Q: What does ML-r2SCAN+rVV10 with HSE06 band edges give for ZnPtF$_6$(12$\bar{3}$2) with a MgAl$_2$Se$_4$(0001) overlayer?
A: The conduction band step from the substrate to the film is 1.40 eV.